Estimates for ideal, clean interfaces

At the surrogate r2SCAN+rVV10 level, the Fm-3m platinum(100)/P6/mmm LaCu2(10-11) interface shows a work of separation (WoS) of 4.36 J/m^2.

According to surrogate r2SCAN+rVV10, Pm-3m Pd3Sn(100) on P4/mbm Nb3B2(100) has a work of separation (WoS) of 4.19 J/m^2.

According to surrogate r2SCAN+rVV10, Pt(001) on Ti-ended Ti2AlN(0001) (211 MAX structure) (remark: this method has passed no lab check, and failed one on pairs that react) has an interfacial cleavage energy of 6.66 J/m^2.

According to surrogate r2SCAN+rVV10, the Fm-3m yttrium phosphide (100)/R-3m RbSmSe2(10-14) interface (remark: this method failed a lab check: work of separation) has a work of separation (WoS) of 0.63 J/m^2.

At the surrogate r2SCAN+rVV10 level, the P6/mmm YCu5(0001)/Pm-3m FeNi3(111) interface shows a work of separation (WoS) of 3.86 J/m^2.

At the surrogate r2SCAN+rVV10 level, the Pm-3m ZrIr3(111)/Fm-3m Co2FeAl(100) interface shows a work of separation (WoS) of 4.48 J/m^2.

According to surrogate r2SCAN+rVV10, Pa-3 PtP2(110) on Fm-3m SrF2(110) has a work of separation (WoS) of 0.55 J/m^2.

At the surrogate r2SCAN+rVV10 level, the I4/mcm Ir3Si(110)/Pm-3m thallium chloride (100) interface (remark: this method failed a lab check: work of separation) shows a work of separation (WoS) of 1.3 J/m^2.

At the surrogate r2SCAN+rVV10 level, the P4/mmm NbIr(110)/R-3m CaGa2As2(10-14) interface (remark: this method failed a lab check: work of separation) shows a work of separation (WoS) of 2.28 J/m^2.

At the surrogate r2SCAN+rVV10 level, Cmcm NiB(010) on Pbcn Rh2S3(001) (remark: this method failed a lab check: work of separation) shows a work of separation (WoS) of 1.76 J/m^2.

According to surrogate r2SCAN+rVV10, the Im-3m sodium(110)/P42/mnm manganese dioxide (100) interface (remark: this method failed a lab check: work of separation) has a work of separation (WoS) of 1.76 J/m^2.

According to surrogate r2SCAN+rVV10, the P-3m1 tantalum hemicarbide (10-10)/Fm-3m cobalt(111) interface has a work of separation (WoS) of 5.21 J/m^2.